RuIn15As16 (No. 217) was studied in ML-r²SCAN, where its elastic shear modulus equals 26.7 GPa. Sr3Ge2N2 (No. 11) was studied in ML-r²SCAN, where its predicted bandgap equals 0.00 eV. amorphous (SiO2)0.75(Al2O3)0.2(La2O3)0.05 was studied in an ML model of a learned potential, where its mass density equals 2.71 g/cc. Within ML-r²SCAN+rVV10, the SnAs2Se6 (11-20) surface (No. 146) is found to have a γ_surf of 0.39 J/m^2. Al3AsS3 (No. 214) was studied in ML-HSE, where its predicted bandgap equals 2.14 eV. Within ML-r²SCAN, the (30-31) surface of TaWCuAl3 (P63mc) is found to have a work function Φ of 4.41 eV. the silver bismuth sulfide (10-14) surface (No. 166) (from the bulk band edges) was studied in ML-r²SCAN+U, where its valence band maximum below the vacuum level equals 4.55 eV. Ti12Al3Ni2Ru (No. 12) was studied in ML-r²SCAN, where its Drude plasma energy ħΩ_p equals 1.82 eV. Within ML-GGA-PBEsol, Hf2TiRh5 (No. 55) is found to have a ρ(300 K) of 27.7 μΩ·cm. Within ML-HSE, Rb4ThTe4 (No. 12) is found to have a predicted bandgap of 2.35 eV. Au(111)/molybdite-type MoO3(100) was studied in ML-r²SCAN+rVV10 with HSE06 band edges, where its Schottky barrier to the conduction band equals 0.41 eV. Within ML-r²SCAN+rVV10, the ZrSiTe–single-layer ZrS2 interface is found to have an ideal work of separation (unrelaxed) of 0.26 J/m^2. Ti3Cu4 on InGaAs2(110) was studied in ML-r²SCAN, where its specific interfacial energy equals -0.15 J/m^2. The point defect V_{Be}^0 in Be2GaSi2N5 (No. 9) (Be-rich conditions) was studied in ML-r²SCAN, where its formation enthalpy equals 6.82 eV. Y2IrCu3Cd4 (No. 147) was studied in ML-r²SCAN, where its predicted bandgap equals 0.00 eV. amorphous SiO1.085N0.61 was studied in ML-r²SCAN+rVV10 (remark: a learned potential made the glass), where its ΔEf equals -2.16 eV/atom.